Surrogate-model predictions

We ran estimated r²SCAN+rVV10 on TiGa3 (001)/Ta2N (0001) and found that its work of separation W_sep is 4.6 J/m2.

When Fm-3m ThP(100) on Fm-3m HfC(100) is calculated with estimated r²SCAN+rVV10, the work of separation W_sep is 1.32 J/m2.

We ran estimated r²SCAN+rVV10 on W2C (010)/CaI2 (0001) (remark: this method failed a lab check: work of separation) and found that its work of separation W_sep is 0.48 J/m2.

When cubic La (111)/cubic ZnS (111)A is calculated with estimated r²SCAN+rVV10 (remark: this method failed a lab check: work of separation), the work of separation W_sep is 1.91 J/m2.

We ran estimated r²SCAN+rVV10 on β-MoTe2 (001)/Ni2B (211) and found that its work of separation W_sep is 1.35 J/m2.

We ran estimated r²SCAN+rVV10 on ScGe2 (010)/Nb2Se (100) and found that its work of separation W_sep is 1.92 J/m2.

We ran estimated r²SCAN+rVV10 on Fd-3m NdPt2(110) on P6/mmm YSi2(10-11) and found that its work of separation W_sep is 3.08 J/m2.

We ran estimated r²SCAN+rVV10 on Zn (0001)/CaZn2As2 (0001) (remark: this method failed a lab check: work of separation) and found that its work of separation W_sep is 0.87 J/m2.

We ran estimated r²SCAN+rVV10 on cubic La (100)/YSi (001) and found that its work of separation W_sep is 1.91 J/m2.

When I41/amd Sn(110) on Pnma Ir2Si(010) is calculated with estimated r²SCAN+rVV10, the work of separation W_sep is 2.65 J/m2.

When Hf3AlN (010)/SrCaGe (100) is calculated with estimated r²SCAN+rVV10 (remark: this method failed a lab check: work of separation), the work of separation W_sep is 1.64 J/m2.

When ThGe (100)/cubic CsPbBr3 (110) is calculated with estimated r²SCAN+rVV10 (remark: this method failed a lab check: work of separation), the work of separation W_sep is 0.57 J/m2.

When HoRh (111)/Nb3Pt (111) is calculated with estimated r²SCAN+rVV10, the work of separation W_sep is 4.19 J/m2.

We ran estimated r²SCAN+rVV10 on DyH2 (111)/SiC (111)B (F-43m) (remark: this method failed a lab check: work of separation) and found that its work of separation W_sep is 3.23 J/m2.

When R-3m B6P(10-11) on P42/mnm MnO2(110) is calculated with estimated r²SCAN+rVV10, the work of separation W_sep is 2.59 J/m2.

We ran estimated r²SCAN+rVV10 on Pt2Si (112)/NaBr (100) (remark: this method failed a lab check: work of separation) and found that its work of separation W_sep is 0.45 J/m2.

When HoHg (110)/CsO (011) is calculated with estimated r²SCAN+rVV10 (remark: this method failed a lab check: work of separation), the work of separation W_sep is 0.62 J/m2.

When YNi2 (100)/Al (100) is calculated with estimated r²SCAN+rVV10, the work of separation W_sep is 3.53 J/m2.

We ran estimated r²SCAN+rVV10 on PtSn (10-11)/ZnGeAs2 (110) (remark: this method failed a lab check: work of separation) and found that its work of separation W_sep is 1.75 J/m2.

We ran estimated r²SCAN+rVV10 on YPt2 (111)/MoC (10-10) and found that its work of separation W_sep is 3.9 J/m2.

We ran estimated r²SCAN+rVV10 on Lu (0001)/AgScSe2 (10-12) (remark: this method failed a lab check: work of separation) and found that its work of separation W_sep is 2.28 J/m2.

When Fm-3m GeTe(111) on Fm-3m Cs2SnCl6(110) is calculated with estimated r²SCAN+rVV10, the work of separation W_sep is 0.18 J/m2.

When CdCN2 (01-12)/BaO2 (110) is calculated with estimated r²SCAN+rVV10, the work of separation W_sep is 0.61 J/m2.

When Rh (100)/Ni3Sn4 (100) is calculated with estimated r²SCAN+rVV10, the work of separation W_sep is 3.54 J/m2.

When SrCl2 (111)/cubic CdSe (110) is calculated with estimated r²SCAN+rVV10, the work of separation W_sep is 0.36 J/m2.

We ran estimated r²SCAN+rVV10 on WTe2 (001)/CaO2H2 (0001) (remark: this method failed a lab check: work of separation) and found that its work of separation W_sep is 0.24 J/m2.

We ran estimated r²SCAN+rVV10 on Fm-3m HgPo(100) on Fm-3m YH2(111) and found that its work of separation W_sep is 1.86 J/m2.

We ran estimated r²SCAN+rVV10 on ZnTe (100)/Mg3NF3 (100) and found that its work of separation W_sep is 0.84 J/m2.

When P63/mmc Co(10-10) on F-43m TiPtSn(110) is calculated with estimated r²SCAN+rVV10 (remark: this method failed a lab check: work of separation), the work of separation W_sep is 3.39 J/m2.

We ran estimated r²SCAN+rVV10 on P42/mnm TaO2(110) on I-42d ZnGeP2(100) (remark: this method failed a lab check: work of separation) and found that its work of separation W_sep is 1.01 J/m2.

When B13C2 (0001)/Rh (111) is calculated with estimated r²SCAN+rVV10, the work of separation W_sep is 5.19 J/m2.

We ran estimated r²SCAN+rVV10 on Li (100)/BP (110) (remark: this method failed a lab check: work of separation) and found that its work of separation W_sep is 2.27 J/m2.